Estimates for ideal, clean interfaces

With ML-predicted r2SCAN+rVV10, we obtain for a hexagonal PtSb (10-10)/orthorhombic TaIrTe4 (001) stack a work of interfacial separation of 0.4 J m⁻².

With ML-predicted r2SCAN+rVV10, we obtain for Be(0001) on Y2Si2O7(110) (thortveitite structure) (remark: this method failed a lab check: a work of adhesion's change between two substrates) a work of separation (WoS) of 0.9 J m⁻².

Calculations on a rhombohedral RbTmS2 (10-14)/monoclinic Te2O5 (001) stack with ML-predicted r2SCAN+rVV10 yield a work of interfacial separation of 0.7 J m⁻².

Calculations on P6/mmm La10Si8O3(10-10) on Pnma LaRhO3(110) with ML-predicted r2SCAN+rVV10 (remark: this method failed a lab check: work of separation) yield a work of interfacial separation of 3.3 J m⁻².

With ML-predicted r2SCAN+rVV10, we obtain for an orthorhombic RuGa2 (111)/cubic BeS (110) stack a work of interfacial separation of 0.8 J m⁻².

Calculations on a hexagonal HfB2 (10-11)/tetragonal Y2BiO2 (101) stack with ML-predicted r2SCAN+rVV10 yield a work of interfacial separation of 1.6 J m⁻².

Calculations on a trigonal Sc2C (0001)/cubic NiAl (110) stack with ML-predicted r2SCAN+rVV10 yield a work of interfacial separation of 3.3 J m⁻².

With ML-predicted r2SCAN+rVV10, we obtain for an orthorhombic IrSi (010)/tetragonal V3B2 (110) stack a work of interfacial separation of 4.9 J m⁻².

With ML-predicted r2SCAN+rVV10, we obtain for a hexagonal WC (11-20)/rhombohedral ZnPdF6 (0001) stack (remark: this method failed a lab check: work of separation) a work of interfacial separation of 4.8 J m⁻².

With ML-predicted r2SCAN+rVV10, we obtain for a W (100) (Im-3m)/tetragonal PdHg (110) stack a work of interfacial separation of 3.3 J m⁻².

Calculations on P-3m1 SrMg2As2(0001) on Fm-3m Li2Te(111) with ML-predicted r2SCAN+rVV10 yield a work of interfacial separation of 1 J m⁻².

Calculations on Cmc21 HfGeTe4(010) on Fd-3m Ge(110) with ML-predicted r2SCAN+rVV10 yield a work of interfacial separation of 0.6 J m⁻².